Estimates for ideal, clean interfaces

Calculations on orthorhombic Ru$_2$Si(001) covered by cubic MgAu(111) with surrogate r2SCAN+rVV10 yield a work per unit area to separate the interface into two free surfaces of 2.77 J/m^2.
Calculations on TiN(001) on CaF2(111) (fluorite structure) with surrogate r2SCAN+rVV10 (remark: this method failed a lab check: a work of adhesion's change between two substrates) yield a reversible work per unit area to separate the interface into two free surfaces of 0.62 J/m^2.
Calculations on orthorhombic PtGe$_2$(101) covered by cubic ZrRu(100) with surrogate r2SCAN+rVV10 yield a work per unit area to separate the interface into two free surfaces of 3.84 J/m^2.
Calculations on Pbam Ti9Se2(010) on Pm-3m KMgF3(100) with surrogate r2SCAN+rVV10 (remark: this method failed a lab check: work of separation) yield a work per unit area to separate the interface into two free surfaces of 0.51 J/m^2.
Calculations on tetragonal CdSnAs$_2$(110) covered by bcc V(110) with surrogate r2SCAN+rVV10 (remark: this method failed a lab check: work of separation) yield a work per unit area to separate the interface into two free surfaces of 2.84 J/m^2.
With surrogate r2SCAN+rVV10, we obtain for rhombohedral Ca$_2$Pt$_3$O$_8$(0001) covered by tetragonal TiSb$_2$(112) (remark: this method failed a lab check: work of separation) a work per unit area to separate the interface into two free surfaces of 2.09 J/m^2.
With surrogate r2SCAN+rVV10, we obtain for orthorhombic Si$_2$N$_2$O(110) covered by hexagonal BaAg$_5$(11-21) (remark: this method failed a lab check: work of separation) a work per unit area to separate the interface into two free surfaces of 1.75 J/m^2.
Calculations on cubic YPt$_3$(100) covered by B2 HoRh(111) with surrogate r2SCAN+rVV10 yield a work per unit area to separate the interface into two free surfaces of 3.96 J/m^2.
Calculations on rhombohedral AlF$_3$(10-14) covered by orthorhombic Mo$_2$C(111) with surrogate r2SCAN+rVV10 (remark: this method failed a lab check: work of separation) yield a work per unit area to separate the interface into two free surfaces of 0.87 J/m^2.
Calculations on Pbcn W2C(010) on I4/mcm Mo5Ge3(110) with surrogate r2SCAN+rVV10 yield a work per unit area to separate the interface into two free surfaces of 5.13 J/m^2.
Calculations on Fm-3m SrO(100) on Cmcm AgCuS(010) with surrogate r2SCAN+rVV10 yield a work per unit area to separate the interface into two free surfaces of 0.38 J/m^2.
Calculations on zinc-blende ZnTe(111)A covered by fluorite-type PtIn$_2$(111) with surrogate r2SCAN+rVV10 (remark: this method failed a lab check: work of separation) yield a work per unit area to separate the interface into two free surfaces of 0.83 J/m^2.